Surrogate-model predictions

| Crystal | Space group | System | Functional | Remark | Result |
|---|---|---|---|---|---|
| polar orthorhombic HfO2 | - | Ta on Hf's site next to interstitial Li | ML-estimated HSE06 | shallow levels aren't counted | E(+1/0) − E_VBM 4.84 eV |
| hafnon, HfSiO4 | - | Hf vacancy next to a Co interstitial | ML-HSE06 | - | pair binding energy (v_Hf(0) + Co_i(+2) → v_Hf–Co_i(+2)) 3.58 eV |
| wurtzite AlN | P63mc | S on N's site next to interstitial Cr | ML-HSE06 | shallow levels aren't counted | ε(0/-1) above the valence band maximum 5.42 eV |
| 4H-SiC | - | Mg at a site normally held by Si immediately neighbouring one S atom in place of a host C atom | ML-HSE06 | - | binding energy when E_F lies at the conduction band's bottom 1.74 eV |
| alpha-SnO | P4/nmm | Be_Sn substitutional defect in the first coordination shell of the Si-on-O substitution | surrogate HSE06 | - | binding energy (positive if they attract) (Fermi level at mid-gap) 2.52 eV |
| cubic Y2O3 | - | Lu_Y substitutional defect in the first coordination shell of the O vacancy | surrogate HSE06 | - | reaction energy gain for Lu_Y(0) + v_O(-1) → Lu_Y–v_O(-1) 0.12 eV |
| cubic ZnSe | - | Te occupying one Se site and a single Si atom replacing Zn on neighbouring sites | estimated HSE06 | - | pair binding energy for a Fermi level at mid-gap 0.13 eV |
| rhombohedral lithium tantalate | - | interstitial vanadium diffusion, doubly positive | surrogate r²SCAN | - | migration barrier 2.09 eV |
| Hf0.5Zr0.5O2 in hafnia's polar orthorhombic form, with Hf and Zr in alternate (001) planes | - | Y on Hf's site next to interstitial Li | ML-predicted HSE06 | - | association energy for Y_Hf(-1) + Li_i(+1) → Y_Hf–Li_i(0) 0.22 eV |
| InGaZnO4 | P2/m | substitutional Si on the In site in the first coordination shell of La at a site normally held by In, an ordered alloy | ML-HSE06 | shallow levels aren't counted | +2/+1 level relative to the VBM 0.12 eV |
| bromellite (BeO) | - | Ge_Be-Ta_Be complex | surrogate HSE06 | - | reaction energy gain for Ge_Be(0) + Ta_Be(+1) → Ge_Be–Ta_Be(+1) 0.79 eV |
| sinoite (Si2N2O) | - | S_N-O_i complex | ML-HSE06 | shallow levels aren't counted | E(0/-1) − E_VBM 2.11 eV |
| bulk 2H-WS2 | - | S atom at an interstitial site beside I in place of one S atom | ML-predicted HSE06 | - | binding energy for I_S(+1) + S_i(0) → I_S–S_i(+1) -0.21 eV |
| bixbyite In2O3 | Ia-3 | Ga occupying one In site paired with an extra Mn atom between lattice sites at nearest-neighbour distance | estimated HSE06 | shallow levels aren't counted | ε(+3/+2) − E_V 1.39 eV |
| GaAs | F-43m | interstitially diffusing Ta with charge +5, zinc-blende | estimated r2SCAN | - | activation energy for migration 2.38 eV |
| wurtzite GaN | - | Mn at a site normally held by Ga as a nearest neighbour of Mn substituting for Ga | ML-HSE06 | shallow levels aren't counted | E(+1/0) − E_VBM 0.85 eV |